Approximate values from a learned model for possibly hypothetical materials.

amorphous tin-silicon-sulfur (36 at.% Sn, 8 at.% Si and 56 at.% S); ML-HSE06 hybrid DFT (remark: a learned potential made the glass); estimated gap without tail states 2.36 eV
amorphous silicon-arsenic-tellurium-sulfur (5 at.% Si, 12 at.% As, 32 at.% Te and 51 at.% S); ML-HSE06 hybrid DFT (remark: a learned potential made the glass); estimated gap without tail states 1.82 eV